Machine-learning estimates, not calculations

Task: estimate the ML-HSE06 result for a Zr atom occupying a Ga site next to a Co_i interstitial in wurtzite GaN.
Answer: binding energy of the neutral pair -0.08 eV

Q: What does ML-predicted HSE06 give for interstitial F next to interstitial Na in h-BN (P63/mmc)?
A: The energy lowering upon pairing, F_i(0) + Na_i(+1) → F_i–Na_i(+1) is 0.88 eV.

Task: estimate the ML-HSE06 result for a Co_i interstitial beside Hf substituting for La in hexagonal La2O3.
Answer: neutral-state association energy 0.82 eV

Q: What does ML-predicted HSE06 give for In at a Hf site next to interstitial Ni in monoclinic HfO2?
A: The binding energy (Fermi level at mid-gap) is 0.56 eV.